Estimates, from a fitted model

For each compound: ML-estimated high-frequency dielectric constant; ML-estimated shear modulus [gigapascals]; ML-estimated band gap [eV]; ML-estimated enthalpy of formation [eV per atom]
LiMgPdF7 | 2.46 29.8 3.07 -2.5
C2Dy2O7 | 3.26 53 6.23 -2.8
cubic Gd2O4Y [Fd-3m, #227] | 4.07 62 5.10 -3.8
Br13K9Mn2 | 2.77 8.2 5.00 -1.9
La6Ni3O14Sn | 4.43 58 3.45 -2.9
NiO4Sm2 | 4.67 73 3.40 -3.0
BrF | 3.67 6.0 2.71 -0.58
CdS10Sb4Yb2 | 8.8 18.9 1.20 -0.8